Surrogate-model predictions

Q: What does surrogate HSE06 hybrid DFT give for Al on Hf's site next to S on O's site in HfO2 in Pca21?
A: The binding energy Eb (neutral pair from neutral constituents, positive if bound) is 1.99 eV.